ZnNa2Ge2S6 [I4/mcm] was studied in ML-r²SCAN+rVV10, where its vl equals 3.85 km/s.

Within ML-DFT (r2SCAN), MgTiO3 (magnesium metatitanate) [I4/m] is found to have a highest LO frequency of the IR-active modes of 867 cm^-1.

Within ML-DFT (r2SCAN), Ru3TaSi2 [P-1] is found to have an atomisation energy per atom of 6.65 eV per atom.

GaScCa2Te5 [Cmc21] was studied in ML-DFT (r2SCAN), where its Debye temperature ΘD based on the mean phonon frequency ⟨ω⟩ equals 230 K.

NbSc3Ba3Si2O14 [P321] was studied in ML-DFT (r2SCAN), where its zero-point vibrational energy equals 70.3 meV atom⁻¹.

Within ML-r²SCAN+rVV10 shifted to the HSE06 gap, C10H11ClVN4O [P-1] is found to have an Abbe value of 26.4.

RuCo6Cr5 [Cmmm] was studied in ML-DFT (r2SCAN), where its ε1 at 633 nm equals 4.8.

ZrAl2 (zirconium dialuminide) [I4/mmm] was studied in ML-DFT (r2SCAN), where its Im ε_inter at ħω = 3 eV equals 18.9.

Within ML-DFT (r2SCAN), In2WO6 [P321] is found to have an estimated band gap volume deformation potential of -3.21 eV.

Within ML-r²SCAN+rVV10 shifted to the HSE06 gap, InNpEuK4Br10 [C2/c] is found to have an optical absorption edge at 10 μm⁻¹ (direct transitions only) of 2.70 eV.

Within ML-r²SCAN+rVV10, amorphous Si74H18N8 at 2.759 g/cm³ (remark: a learned potential made the glass; the potential biases the coordination) is found to have a mean coordination number of 4.0.

Within ML-DFT (r2SCAN), Ga2ZnCoBa [P4/mmm] is found to have a DOS at EF of 0.348 per eV per atom.

Rb2FCl [R-3m] was studied in ML-r²SCAN+rVV10, where its mh* along c equals 10.5 m0.

Within ML-r²SCAN+rVV10, Sn4BAsS2 [P2/m] is found to have an atomisation energy per atom of 3.84 eV per atom.

Within ML-DFT (r2SCAN), Cu2Al3VS8 [R-3m] is found to have an absolute DOS spin polarization at EF of 87.8 %.

Within ML-r²SCAN+rVV10, Bi2Y2PbO [P4/mmm] is found to have a modulus of elasticity of 62 GPa.